# ML estimates for materials that may not exist (not simulated directly)

With ML-r2SCAN meta-GGA, we obtain for the potassium technetium selenide KTc2Se2 [I4/mmm] an interband ε2 at 1.25 eV of 2.62.

With ML-r2SCAN meta-GGA, we obtain for intermetallic CoPt12Ga3 [P4/mmm] an interband ε2 at 1.25 eV of 37.0.

Calculations on Ni4Bi3Te2O3 [P3m1] with ML-r2SCAN meta-GGA yield an interband ε2 at 1.25 eV of 19.5.

With ML-r2SCAN meta-GGA, we obtain for the lithium calcium tantalum arsenide Li2Ca2Ta3As10 [I4/mmm] an interband ε2 at 1.25 eV of 16.1.

With ML-r2SCAN meta-GGA, we obtain for CaZrTaNb12Au7 [F-43m] an interband ε2 at 1.25 eV of 44.1.

Calculations on TaP2PdRu4 [P-3m1] with ML-r2SCAN meta-GGA yield an interband ε2 at 1.25 eV of 31.1.

Calculations on intermetallic Sc5Pd2Al4 [Pbam] with ML-r2SCAN meta-GGA yield an interband ε2 at 1.25 eV of 28.1.

With ML-r2SCAN meta-GGA, we obtain for La2Ag3BiIrRh7 [Cm] an interband ε2 at 1.25 eV of 40.1.

Calculations on intermetallic W3Pt11 [Amm2] with ML-r2SCAN meta-GGA yield an interband ε2 at 1.25 eV of 44.9.

Calculations on Y2Ru2Si2B [C2/m] with ML-r2SCAN meta-GGA yield an interband ε2 at 1.25 eV of 18.5.

With ML-r2SCAN meta-GGA, we obtain for the zirconium titanium sulfide ZrTi2S [Pnma] an interband ε2 at 1.25 eV of 33.9.

Calculations on intermetallic W7Ni6 [R-3m] with ML-r2SCAN meta-GGA yield an interband ε2 at 1.25 eV of 50.1.

Calculations on SrYSn [I4/mmm] with ML-r2SCAN meta-GGA yield an interband ε2 at 1.25 eV of 13.7.

With ML-r2SCAN meta-GGA, we obtain for intermetallic Sr2AgZn3Al4 [P-4m2] an interband ε2 at 1.25 eV of 16.6.

With ML-r2SCAN meta-GGA, we obtain for Hf3Zn3Cu7SnMo3 [P1] an interband ε2 at 1.25 eV of 34.5.

Calculations on Ca2Sn3GePdRh4 [Fmmm] with ML-r2SCAN meta-GGA yield an interband ε2 at 1.25 eV of 25.2.

With ML-r2SCAN meta-GGA, we obtain for Ag2TeO4 [Pbcn] an interband ε2 at 1.25 eV of 1.58.

With ML-r2SCAN meta-GGA, we obtain for the titanium rhodium phosphide Ti4RhP [P4/mcc] an interband ε2 at 1.25 eV of 37.0.

With ML-r2SCAN meta-GGA, we obtain for Ca2Rh4Ge3Sb [Pmmm] an interband ε2 at 1.25 eV of 29.2.

With ML-r2SCAN meta-GGA, we obtain for DyMnAl2InNi2 [P-62m] an interband ε2 at 1.25 eV of 27.4.

Calculations on intermetallic Ca8Ir2Pd [Cm] with ML-r2SCAN meta-GGA yield an interband ε2 at 1.25 eV of 21.3.

Calculations on ordered Ge0.5Si0.5Mo [Ama2] with ML-r2SCAN meta-GGA yield an interband ε2 at 1.25 eV of 28.0.

With ML-r2SCAN meta-GGA, we obtain for BaHfMg12MnNi4 [F-43m] an interband ε2 at 1.25 eV of 28.4.

Calculations on intermetallic YMgAlIr6 [R-3] with ML-r2SCAN meta-GGA yield an interband ε2 at 1.25 eV of 47.3.